Machine-learning estimates, not calculations

Compound & Space group & Case & Functional & Remark & Result \\
\hline
ZB indium phosphide & - & W-for-In substitution next to the Be interstitial (W_In–Be_i) & estimated HSE06 & - & association energy for neutral pair from neutral constituents (energy released on pairing) 0.92 eV \\
monoclinic zirconia & P21/c & Ge-for-Zr substitution next to a S-for-O substitution (GeZr–SO) & surrogate HSE06 & shallow levels aren't counted & ε(+6/+4) − Ev 0.73 eV \\
bixbyite indium oxide & - & Be-for-In substitution next to an O self-interstitial (Be_In–O_i) & surrogate HSE06 & shallow levels aren't counted & ε(0/−1) − Ev 1.77 eV \\
bixbyite scandium oxide & Ia-3 & Sc-vacancy-assisted migration of Sc-site Cu, net charge -5 & ML-predicted r2SCAN & - & migration barrier 2.09 eV \\
m-hafnium oxide & - & Li-for-Hf substitution next to a Nb-for-Hf substitution (LiHf–NbHf) & ML-HSE06 & shallow levels aren't counted & ε(0/−2) − Ev 1.48 eV \\
3C-SiC & F-43m & vanadium (V, which isn't a vacancy) on C's site next to interstitial K & ML-estimated HSE06 & - & association energy for vanadium_C× + K_i• ⇌ (vanadium_C-K_i)• (energy released on pairing) 0.46 eV \\
rutile germanium dioxide & - & N-for-O substitution next to a Zr-for-Ge substitution (NO–ZrGe) & ML-HSE06 & - & association energy for N_O′ + Zr_Ge× ⇌ (N_O-Zr_Ge)′ (energy released on pairing) -0.22 eV \\
ordered Hf0.5Zr0.5O2 & Pc & O-site vacancy next to the F interstitial (V_O–F_i), modeled as an ordered alloy & ML-predicted HSE06 & shallow levels aren't counted & ε(+1/0) − Ev 4.22 eV \\
wurtzite zinc oxide & P63mc & diffusion of interstitial F, singly positive & ML-predicted HSE06 & - & migration barrier 1.82 eV \\
beta-silicon nitride & P63/m & C interstitial next to the Na interstitial (C_i–Na_i) & surrogate HSE06 & shallow levels aren't counted & ε(0/−1) − Ev 3.03 eV \\
alpha-alumina & - & Ni-for-Al substitution next to the Li interstitial (Ni_Al–Li_i) & ML-estimated HSE06 & - & association energy for EF = Ev + Eg/2 (energy released on pairing) 0.8 eV \\
quartz (silica) & P3221 & B-for-Si substitution next to the Cr interstitial (B_Si–Cr_i) & ML-estimated HSE06 & - & association energy for B_Si′ + Cr_i• ⇌ (B_Si-Cr_i)× (energy released on pairing) 1.86 eV \\